Estimates, from a fitted model

For each compound: ML-estimated fundamental gap [electronvolts]; ML-estimated heat of formation [eV atom⁻¹]; ML-estimated optical dielectric constant; ML-estimated shear modulus [GPa]; ML-estimated thermal conductivity λ [W/(cm K)]
CoCl3: 2.27 -0.9 4.4 14 0.0189
DyFeP2S8: 1.87 -0.8 5.9 18 0.0163
LaNaTe3Zn: 1.76 -1.2 7.1 13 0.0084
ZnF: 3.18 -1.9 3.5 21 0.056
MoO15Pd3Se4: 2.30 -1.0 4.4 17 0.0243
As2BeGe: 1.44 -0.21 11 55 0.371
In5KO12Zn4: 2.86 -1.9 3.8 51 0.068
Li1.3Cu0.7ZnSnS4: 2.02 -0.9 5.3 23 0.0244
B4Ca3La2O12: 6.58 -3.3 3.2 47 0.0271
Ga2Li5N3: 2.87 -0.68 5.0 80 0.092
Zn0.1Mn0.9Ga2Se4 (I-4): 2.56 -0.79 6.5 22 0.0267
BIS: 3.36 -0.30 4.3 8 0.0444
C1.8N4.2H9O2Br3: 4.66 -0.36 2.8 6.1 0.0100
Te0.85S0.15: 0.62 -0.01 20 14 0.0125
Cu1.824Zn0.096O0.78N0.3: 1.72 -0.35 7.4 27 0.0192
CuS6ScSi2 (P-31c): 2.09 -1.1 6.3 24 0.0170